ML-r²SCAN+rVV10 predicts that NaRbLi₂I₄ in P2/m has a conduction-band effective mass of 0.3 m_0.
ML-r²SCAN gives Cd₄Sr₇As₄Te₅ in R3̄m an electronic dielectric permittivity εel (r2SCAN meta-GGA) of 7.6.
ML-r²SCAN+rVV10 gives a P4̄m2 InGaAs₂(112) [zincblende (110)]/P4̄m2 AlInAs₂(100) [zincblende (110)] stack (remark: this method failed a lab check) an ideal work of separation of 1.8 J m⁻².
ML-HSE06 predicts that Cu₂Co₂Ca₃P₄ in P3̄m1 has an estimated energy gap of 0.0 eV.
ML-r²SCAN predicts that the (001) face of InCaBaF₇ in P2/c has an IP of 7.7 eV.
ML-r²SCAN on a learned potential's paths predicts that O vacancy migration in MgO in P6₃mc (ion charge: -2, path: the easiest) has a migration energy ΔEm of 1.7 eV.
ML-r²SCAN+rVV10 predicts that amorphous C58H42 at 1.629 g/cm³ (remark: a learned potential made the glass) has a formation energy of 0.1 eV atom⁻¹.
ML-PBEsol predicts that the (103) surface of Ir3La in I4/mcm has a surface energy of 2.0 J m⁻².
ML-HSE06 gives Ag₃K₂CsAs₂ in Pbcn an estimated energy gap of 1.8 eV.
ML-r²SCAN+rVV10 with HSE06 band edges gives monolayer GeSe on a Co(0001) electrode (remark: this method failed a lab check) an electron barrier height of 1.0 eV.
ML-r²SCAN+rVV10 gives C₁₃H₁₃NOS in P2₁ a hole mass of 8 m_0.
ML-r²SCAN gives a-SiO₂/(Ga,Sc)Ox/a-HfO₂ (Ga:Sc = 50:50 in the interlayer) (remark: a learned potential made the glass; this method failed a lab check; the HfO2 is largely crystalline) a Vth change of -0.03 V.
ML-r²SCANh predicts that Hg4Te2OS in I-42m has a ΔHf of -0.2 eV atom⁻¹.
ML-r²SCAN predicts that ZnCu₃La₂Sb₄ in P4̄m2 has a plasma frequency of 4.3 eV.
ML-r²SCAN with hybrid band edges predicts that an a-MgO gate dielectric on 3C-SiC (remark: a learned potential made the glass; this method failed a lab check) has a conduction-band offset ΔEc (barrier for electrons) of 2.6 eV.
ML-r²SCAN+D3 gives a-S-Si-Se (36 at.% Si and 12 at.% Se, balance S) (remark: a learned potential made the glass) an estimated electronic band gap ignoring tail states of 2.8 eV.